Rough figures, taken from calculations and perturbed at random

approximate hybrid DFT (HSE06) run on monoclinic HfO2 (#14), diffusion of interstitial Mn, triply positive, unpaired electrons: 4 finished: migration barrier (within the (1 0 0) plane) = 2.15 eV